Values estimated by a neural network for real and hypothetical materials (not simulated directly):

Calculations on HgTi8Sn15O32 in Cm with ML-HSE06 yield a predicted Eg of 1.8 eV. With ML-r2SCAN+rVV10, we obtain for amorphous Ag56Pb38Ga6 oxide (remark: a learned potential made the glass) a density ρ of 7.8 g/cm3. Calculations on SrZn4Ge3 in P4/mmm with ML-r2SCAN yield a bulk elastic modulus of 67 GPa. Calculations on a-TiTaSiOx (Ti:Ta:Si = 41:41:18) with an ML model of a learned potential yield a density ρ of 5.0 g/cm3. With ML-r2SCAN, we obtain for a-Ge–Sb–Se (12 at.% Ge, 28 at.% Sb and 60 at.% Se) (remark: a learned potential made the glass) a static dielectric constant of 19. With ML-r2SCAN, we obtain for AuRh4Cu2Ga in P4/mmm a room-temperature resistivity of 14 μΩ cm. Calculations on R-3m CdCl2(0001) on Pm-3m Ni3Si(111) with ML-r2SCAN+rVV10 (remark: this method failed a lab check) yield an interface separation energy of 0.4 J/m^2. With ML-r2SCAN and r2SCAN+rVV10, we obtain for Sr3Se2O in P-3m1 a low-frequency dielectric constant of 12. Calculations on a-Si-Sr-O-N (cation ratio Si:Sr = 85:15, N/(N+O) = 0.35) with ML-r2SCAN (remark: a learned potential made the glass) yield an energy of formation of -2.3 eV atom⁻¹. Calculations on the TaMn2Se3 homobilayer with ML-r2SCAN+rVV10 (remark: this method failed a lab check) yield a separation work of 0.33 J/m^2. Calculations on Y8Ru3Au2 in Cmmm with ML-r2SCAN yield a modulus of rigidity of 26 GPa. Calculations on K6WN4 (221) in P4_2/nmc with ML-r2SCAN yield an E_vac − E_VBM of 1.5 eV.